Approximate values from a learned model for possibly hypothetical materials (not first-principles results).

- 1L-MoSSe (Se side down)/Ga(010): ML-r2SCAN+rVV10 Wad (unrelaxed) 0.38 J m-2
- ScBe13 in Fm-3c, (100) surface: ML-DFT (r2SCAN) vacuum work function 4.07 eV
- CuScS2(11-20)/InP(111)A stack, lattice match 3: ML-r2SCAN+rVV10 (remark: this method failed a lab check) W_sep 0.90 J m-2
- double perovskite MoMgSr2O6 in No. 14, H_i: ML-r2SCAN with HSE06 band edges (remark: further charges may be stable) ε(0/+) − Ev 3.08 eV
- orthorhombic Zn6Co5Mn (110) in No. 71: ML-DFT (r2SCAN) r2SCAN-calculated adsorption energy E_ads for CO -1.96 eV
- a-HfO2 with a largely disordered BaTi metal gate, with 2 interfacial O atoms per nm²: ML-DFT (r2SCAN) (remark: a learned potential made the glass) W_sep (unrelaxed) 3.13 J m-2
- orthorhombic Nd2SiSe in No. 63: ML-DFT (r2SCAN) (remark: 4f levels left out) predicted band gap 0.00 eV
- Fe43Sb37Te20 glass: ML-r2SCAN+rVV10 (remark: a learned potential made the glass) volumetric mass density 6.63 g/cc
- Heusler InHfPd2: ML-r2SCAN+rVV10 K0 167 GPa
- NaCl(100)/Ir3Si(101) stack: ML-r2SCAN+rVV10 (remark: this method failed a lab check) W_sep 0.57 J m-2
- non-crystalline Cu62Ni26Ta12: ML-DFT (r2SCAN) (remark: a learned potential made the glass; the modulus is about 15% above a fully relaxed glass's) Young's modulus 110 GPa
- trigonal Cr2Ir2Sr2O9 (01-12) in No. 165: ML-r2SCAN+U ionization energy 4.05 eV
- orthorhombic CoLuO3 in No. 74: ML-PBE0 ΔHf -2.44 eV per atom
- NiBa3 in Cmmm: ML-DFT (r2SCAN) ρ(300 K) 54 μΩ-cm
- amorphous SiO2/HfO2 with a mixed-oxide dipole layer (50% Pb, 50% Zr): ML-DFT (r2SCAN) (remark: a learned potential made the glass; this method failed a lab check; the HfO2 is largely crystalline) Vt shift -0.528 V
- triclinic ordered Ba0.75Sr0.25WO3 in No. 2: ML-DFT (PBEsol) G 79 GPa
- tetragonal MoSc3N4 in No. 139: ML-hybrid DFT (HSE06) predicted band gap 0.00 eV
- Zr in the Ta matrix (T = 900 K): ML-DFT (r2SCAN) grain-boundary segregation free energy ΔG_seg -0.51 eV
- monoclinic CdNd2Ca2SiO8 in No. 14: ML-hybrid DFT (HSE06) ε_inf 3.58
- cubic Ga2Ag2O3Se in No. 217: ML-r2SCAN and r2SCAN+rVV10 ε_inf 5.30
- Ge/Si1−xGex (x = 0.1875) heterojunction, (001) orientation, at the in-plane lattice constant of GaAs: ML-HSE06 + SOC (remark: this method failed a lab check) valence band discontinuity ΔEv (positive if higher in the first layer) 0.51 eV
- Rh(111) on KCl(110) (rock salt structure): ML-r2SCAN+rVV10 with HSE06 band edges Ec − EF at the interface 2.80 eV
- Ag4Fe5O10 in P-1, (1-20) surface: ML-r2SCAN+U+rVV10 ionization energy 5.62 eV
- Cr(100)/Sr2NI(0001) stack: ML-r2SCAN+rVV10 (remark: this method failed a lab check) W_sep 0.44 J m-2